Properties predicted by machine learning for known or invented materials

ML-r2SCAN predicts that AlRhSb (space group F-43m) has an electrical resistivity at 300 K of 14.1 μΩ cm.
ML-r2SCAN+D4 gives the (110) surface of H4I3Cl (space group P42/nmc) a surface energy of 0.11 J m-2.
ML-r2SCAN predicts that MgCu(101) (space group P4/mmm) has a workfunction of 3.96 eV.
ML-DD-r2SCANH with spin-orbit coupling gives CsK₂Ga₁₂As₉Se₆ (space group Ima2) an estimated bandgap of 1.60 eV.
ML-r2SCAN predicts that amorphous Ni–Fe–W (67 at.% Ni, 27 at.% Fe and 6 at.% W) (remark: a learned potential made the glass) has a density of 9.58 g/cm³.
ML-r2SCAN gives LuMgAl₂Sb₂ClO₈ (space group P2/c) a static ε_r of 10.1.
ML-r2SCAN gives HfSiO₄ with a Zr₃N overlayer (remark: a learned potential made the glass; this method failed a lab check) a gate electrode EWF of 3.90 eV.
ML-r2SCAN+rVV10 predicts that Na(NH₃)₂Br (space group C2/c) has an effective mass (holes) of 5.3 m₀.
ML-r2SCAN+U predicts that SnTi₃O₈ (space group P6₃cm) (remark: without LO-TO splitting) has a highest phonon wavenumber at q = 0 (without LO–TO splitting) of 822 1/cm.
ML-HSE06 predicts that Mg on In's site in InGa3O6 (space group P-1) (remark: further charges may be stable) has a (-/0) acceptor level above the valence band of 0.85 eV.
ML-r2SCAN+rVV10 predicts that Ca₆Bi₃P (space group P2₁/c) has an effective mass (holes) of 0.97 m₀.
ML-r2SCAN predicts that amorphous La54Al40Y6 oxide (remark: a learned potential made the glass) has an estimated band gap including tail states of 4.03 eV.